Note: every value here is a machine-learned estimate of the named method's result; none was calculated or measured. Some random noise has been added.

Next is Al(111) in contact with B-ended aluminium diboride-type AlB2(0001) across an interface containing Zr at 0.62 monolayer coverage (remark: this method has passed no lab check, and failed one on pairs that react), where ML-predicted r2SCAN+rVV10 puts the relaxed adhesion energy (work per area to split the interface, minimized over which surface keeps the impurity) at 3.37 J/m2.
The best-site segregation energy that ML-predicted r2SCAN assigns to the Ir/Si(001) heterointerface hosting As on a host lattice site (remark: an idealized interface) is about -0.96 eV.
This section concerns one B atom in place of a host Si atom where Hf2Au meets SiGe(110) (remark: an idealized interface), whose energy of segregation (dopant at the optimal interface site minus dopant in the semiconductor) in ML-predicted r2SCAN is -1.07 eV.
Here the binding energy (neutral pair relative to its separate neutral parts, positive if bound) for the Bi-on-Hf substitution directly beside the Cu_i defect in HfZrO4 is given by ML-predicted HSE06 as 1.5 eV.
The ML-predicted r2SCAN+rVV10 result for the relaxed separation energy per unit area of an overlayer of Mo(110) on B-type pentoxide-type Nb2O5(111) with O at a dose of 5.0e14 cm^-2 at the buried interface (remark: this method failed a lab check: a work of adhesion's change between two substrates) is 1.0 J/m2.
Result for the interface between Mo(110) and LaScO3(010) (orthorhombic perovskite structure) containing 3.1e14 atoms/cm² of C (remark: this method failed a lab check: a work of adhesion's change between two substrates), ML-predicted r2SCAN+rVV10 level, work of adhesion (energy per area to part the interface into relaxed surfaces, leaving the impurity where the energy is lower): 1.7 J/m2.
Within ML-predicted r2SCAN, the interfacial dopant segregation energy for the Sc_i defect where Ga meets Si(001) (remark: an idealized interface) comes to -2.5 eV.
ML-predicted HSE06 predicts the defect-defect binding energy for the nearest-neighbour configuration of substitutional Hf and one F atom in an interstitial position in Ge (Fd-3m) (remark: all defects neutral) to be 2.0 eV.
The value we adopt for the ML-predicted HSE06 trap binding energy (last interstitial only, all species neutral, positive if trapped) of interstitial Hf added to a vacancy decorated with three Sn on adjacent substitutional sites in germanium is about 2.2 eV.
This section concerns YOF(0001) (rhombohedral oxyfluoride structure) covered first with Cl at 0.19 monolayer coverage and then with Cr(110) (remark: this method failed a lab check: a work of adhesion's change between two substrates), whose work of separation in ML-predicted r2SCAN+rVV10 is about 0.28 J/m².
In the case of Co(0001) on La2SiO5(100) (X1 oxyorthosilicate structure) with F at 1/3 monolayer coverage between them (remark: this method failed a lab check: a work of adhesion's change between two substrates), the relaxed work of adhesion from ML-predicted r2SCAN+rVV10 is about 0.8 J/m2.
[ML-predicted r2SCAN+rVV10] The relaxed film-substrate work of separation for the Bi(0001)/bixbyite-type Sc2O3(110) junction incorporating C at 0.62 monolayer coverage (remark: this method failed a lab check: a work of adhesion's change between two substrates) is 0.4 J/m².
ML-predicted r2SCAN | the Be-on-Si substitution at an interface site in the Os/Si(111) stack (remark: an idealized interface) | best-site segregation energy (interface minus semiconductor interior) | -2.02 eV
The value we adopt for the ML-predicted HSE06 binding energy (separated minus paired, all defects neutral) of vanadium at an interstitial site and Te occupying one O site in adjacent positions in the GeO2 (P3121) lattice is -0.71 eV.
For the Li_i defect at the interface of AuCu3 on Si(001) (remark: an idealized interface), the bulk-to-interface segregation energy at the ML-predicted r2SCAN level of theory is -0.4 eV.
The table lists the ML-predicted HSE06 defect-pair binding energy (all species neutral, positive for attraction) for one Fe atom in an interstitial position paired with Ba on the Ge sublattice at nearest-neighbour distance in quartz-type GeO2 as about 7.3 eV.
